Machine-learning estimates, not calculations

| crystal | case | method | binding energy (positive if they attract) (Fermi level at mid-gap) [eV] |
|---|---|---|---|
| alpha-GaN | complex of Li substituting for Ga and Ta substituting for Ga (Li_Ga–Ta_Ga) | ML-estimated HSE06 | 2.18 |